Crystal, Symmetry, Case, Theory, Remark, Result
C34H28I4Cu2N2O8, #2, -, ML-r2SCAN+rVV10, -, shear modulus 6 GPa
Li2CdSiAl2Se2, P-1, -, ML-r²SCAN, -, r2SCAN-BTE orientationally averaged lattice thermal conductivity at 300 K in the isotopically pure limit 2.7 W/m-K
Li13Si2Ge2, P-6m2, -, ML-r²SCAN, -, predicted electronic band gap 0.0 eV
CuK2P3S9, #14, evaluated at temperature T = 300 K, ML-r2SCAN+rVV10, -, lattice thermal conductivity κl in the absence of isotopic disorder 0.5 W/m-K
"Pmn21 Cu2ZnSiS4(010) on Pm-3m MgAu(100), fit 4", -, -, ML-r2SCAN+rVV10, this method failed a lab check, work of separation 1.0 J/m^2
B-terminated MoB2(0001) with a Pd(111) overlayer, -, -, ML-r2SCAN+rVV10, this method failed a lab check, work of separation 3.9 J/m^2
LiSbS2, #62, -, ML-r²SCAN, -, predicted electronic band gap 2.0 eV
amorphous SnO0.444N1.037, -, -, ML-r2SCAN+rVV10, a learned potential made the glass, elastic modulus 99 GPa
amorphous 55.4Al2O3-23.2La2O3-21.4CaO (mol%), -, -, ML-r2SCAN+rVV10, a learned potential made the glass, volumetric mass density 4.1 g/cm^3
ZrFe2/Si(001) contact, -, -, ML-r²SCAN, -, specific interfacial energy 1.3 J/m^2
amorphous Ga2O3 on a Ga2AsSb substrate, -, -, "ML-r2SCAN with hybrid band edges, after melting in r2SCAN", this method failed a lab check, conduction-edge offset (Ga2O3 relative to Ga2AsSb) 0.2 eV
CsBaVMoO7, Imma, (010) surface, ML-r²SCAN, -, surface energy 0.2 J/m^2
ZrC(100) contact to MoSi2N4 monolayer, -, -, ML-r2SCAN+rVV10, -, work per unit area to rigidly separate the interface 0.4 J/m^2
"crystalline Ru3Rh–amorphous Al2O3 interface, with 4.5 interfacial O atoms per nm²", -, -, ML-r²SCAN, a learned potential made the glass, unrelaxed Wad 1.4 J/m^2
(-111)-oriented Hf10Nb4Si7Ni surface, #1, -, an ML model of the study of adsorption in HSE06+D4 (starting from r2SCAN's structures), -, energy change on sulfur adsorption using the HSE06 hybrid functional with Grimme's D4 dispersion -3.8 eV
Ru3Pd2Nb3Ti6Mg4, #146, -, ML-HSE, -, predicted electronic band gap 0.0 eV
Fd-3m TiW(110) [bcc (110)] on Cmcm CaPtO3(011), -, -, ML-r2SCAN+rVV10 with HSE06 band edges, this method failed a lab check, barrier height ΦBn 1.6 eV
(100)-oriented Al2Co3Fe2 surface, #12, -, ML-r²SCAN, -, surface energy 2.4 J/m^2
Al2PtIrSc, #129, -, ML-r²SCAN, -, ωp 4.3 eV
Al4LaI3O18, #15, -, ML-r²SCAN, without LO-TO splitting, ω_max(Γ) 871 cm⁻¹
amorphous Hf0.8Ge0.2O2 on InGaAs2, -, -, ML-r2SCAN with hybrid band edges, a learned potential made the glass; this method failed a lab check, conduction-edge offset (Hf0.8Ge0.2O2 relative to InGaAs2) 2.8 eV
Y2S3O12, #15, -, ML-r²SCAN, -, formation energy from the elements -2.3 eV/atom
ZnO, P63mc, Cu on Zn's site, ML-r2SCAN with HSE06 band edges, further charges may be stable, (0/−) acceptor level above the valence band 2.5 eV
C15H10LiNpO5, #4, -, ML-r2SCAN+rVV10, -, electron effective mass 18 mₑ
Mg2FeSbO6, P21/m, -, "ML-HSE06, on the structure from r2SCAN+U", -, high-frequency dielectric constant (HSE06) 4.1
amorphous Ba0.9In0.1O1.05 on a MoTe2 monolayer substrate, -, -, ML-r2SCAN with hybrid band edges, a learned potential made the glass; this method failed a lab check, conduction-edge offset (Ba0.9In0.1O1.05 relative to MoTe2) 2.2 eV
CuPdS3, C2/m, -, ML-HSE, -, predicted electronic band gap 0.0 eV
TlCrS2O7, C2, (110) surface, ML-r2SCAN+U, -, valence band maximum below the vacuum level 6.6 eV
Sn2Sr3Se5, #1, -, ML-r2SCAN+rVV10, -, formation energy from the elements -1.6 eV/atom
In0.125Ga0.875As0.8125P0.1875/GaAs0.375P0.4375Sb0.1875 heterostructure on InP(001), -, -, ML-HSE06+SOC, this method failed a lab check, valence band offset ΔEv (positive if lower in GaAs0.375P0.4375Sb0.1875) -0.1 eV
TiLiKF5, #129, -, ML-r2SCAN+U, -, shear modulus 25 GPa
amorphous Si0.56Mg0.44O0.78N0.52, -, -, ML-HSE, a learned potential made the glass, predicted bandgap with tail states 4.1 eV